These calculated values have been blurred a little, so none is exact.

The approximate r2SCAN with HSE06 band edges result for the electron barrier of CuSe2 deposited on ZnO(000-1) (remark: this method failed its lab check) is about 2.01 eV.
For interstitial tantalum (Ta_i) diffusion in rhombohedral yttrium oxide fluoride (q = +2, unpaired electrons: 1) (remark: In r2SCAN the search met a form with two or more host atoms on other elements' sites, 2.2 eV under the path's top), the migration barrier (within the (0 0 1) plane) expected from approximate HSE06 is about 4.1 eV.
The entry for the hydrogen–hafnium complex (H_i–Hf_Y) in cubic yttrium(III) oxide records the approximate HSE06 binding energy (positive if they attract) (Hf_Y(0) + H_i(-1) → Hf_Y–H_i(-1)) as about -0.28 eV.
The approximate HSE06 data give the binding energy (positive if they attract) (between neutral defects) for F on O's site next to O on N's site in Si2N2O (Cmc21) (remark: the host may rearrange around F_O(0)) as 3.38 eV.
